Neural-network predictions for possibly hypothetical materials (not calculations):

ML-r2SCAN+rVV10 run on hexagonal Hf2S(10-10) on top of hexagonal AlN(10-10), lattice match 2 (remark: this method failed a lab check) finished: W_sep = 2.0 J/m^2
ML-r2SCAN+rVV10 run on tetragonal Nb3Si2(110) on top of orthorhombic AlInN2(010) [wurtzite (10-10)] (remark: this method failed a lab check) finished: W_sep = 3.2 J/m^2
ML-r2SCAN+rVV10 run on orthorhombic Au2O3(010) on top of orthorhombic Cu2GeTe3(010), lattice match 2 (remark: this method failed a lab check) finished: W_sep = 1.7 J/m^2
ML-r2SCAN+rVV10 run on hexagonal Zr(0001) on top of cubic AlSb(110) (remark: this method failed a lab check) finished: W_sep = 2.3 J/m^2
ML-r2SCAN+rVV10 run on monoclinic Cu2GeS3(010) on top of TiO2(110) [P4_2/mnm] (remark: this method failed a lab check) finished: W_sep = 0.6 J/m^2
ML-r2SCAN+rVV10 run on Fm-3m LaSe(100) on P63/mmc Zn(10-10) (remark: this method failed a lab check) finished: W_sep = 1.2 J/m^2
ML-r2SCAN+rVV10 run on cubic InSb(110) on top of hexagonal MoSe2(0001), lattice match 2 (remark: this method failed a lab check) finished: W_sep = 0.2 J/m^2
ML-r2SCAN+rVV10 run on rhombohedral LaAlO3(0001) on top of rhombohedral AlF3(10-14) (remark: this method failed a lab check) finished: W_sep = 2.0 J/m^2
ML-r2SCAN+rVV10 run on hexagonal ZnS(10-10) on top of cubic K2Pt(111), lattice match 2 (remark: this method failed a lab check) finished: W_sep = 0.6 J/m^2
ML-r2SCAN+rVV10 run on cubic Y3Al5O12(110) on top of hexagonal Si3N4(10-10) (remark: this method failed a lab check) finished: W_sep = 2.9 J/m^2
ML-r2SCAN+rVV10 run on Fm-3m BaSe(100) on Pnnm CaBr2(010) (remark: this method failed a lab check) finished: W_sep = 0.4 J/m^2
ML-r2SCAN+rVV10 run on Pm-3m PrMg(100) on P4/nmm LaCuOS(102) (remark: this method failed a lab check) finished: W_sep = 1.6 J/m^2